{"compound": "LiGdHg30O8S24", "space_group": "Cm", "method": "ML-r2SCAN+rVV10", "enthalpy of formation [eV per atom]": -0.4}